{"formula": "RaSc2O4", "sg": "Pnma", "case": "(001) surface", "xc": "ML-DFT (r2SCAN)", "filled surface states above valence top [eV]": 0.21}
{"formula": "Al2(CN2)3", "sg": "C2/m", "case": "(110) surface", "xc": "ML-DFT (r2SCAN)", "filled surface states above valence top [eV]": 0.31}